# Learned estimates of DFT results for real and hypothetical materials (not calculations)

## Sc5OS5 (C2/m), neutral Sc vacancy, Sc-rich
ML-r2SCAN results
net magnetic moment change Δμ: 0.00 Bohr magnetons

## Ni3O (Cmcm), neutral V_O, O-rich
ML-r2SCAN results
net magnetic moment change Δμ: 0.06 Bohr magnetons

## LaRh (Pm-3m), neutral V_Rh, Rh-rich
ML-r2SCAN results
net magnetic moment change Δμ: -0.01 Bohr magnetons

## ZrV3C4 (Pm-3m), neutral v_Zr, Zr-rich
ML-r2SCAN results
net magnetic moment change Δμ: 0.00 Bohr magnetons

## Hf2Ni5Ir (Pbam), neutral V_Ir, Ir-rich
ML-r2SCAN results
net magnetic moment change Δμ: 0.02 Bohr magnetons

## CaSe2 (C2/c), neutral V_Ca, Ca-rich
ML-r2SCAN+rVV10 results
net magnetic moment change Δμ: 0.00 Bohr magnetons

## CuRuO3 (R-3m), neutral Cu vacancy, Cu-rich
ML-r2SCAN results
net magnetic moment change Δμ: 1.26 Bohr magnetons

## silicon(IV) oxide (P6_322), neutral V_O, O-rich
ML-r2SCAN results
net magnetic moment change Δμ: 0.01 Bohr magnetons

## Sc6Ni2Ru (I4/mcm), neutral V_Sc, Sc-rich
ML-r2SCAN results
net magnetic moment change Δμ: 0.00 Bohr magnetons

## orthorhombic lanthanum dititanate (Cmc2_1), neutral V_Ti, Ti-rich
ML-r2SCAN results
net magnetic moment change Δμ: 0.94 Bohr magnetons

## Ga3Ge3Pt4 (Aem2), neutral V_Pt, Pt-rich
ML-r2SCAN results
net magnetic moment change Δμ: 0.00 Bohr magnetons

## yttrium oxytelluride (I4/mmm), neutral V_Te, Te-rich
ML-r2SCAN results
net magnetic moment change Δμ: 0.00 Bohr magnetons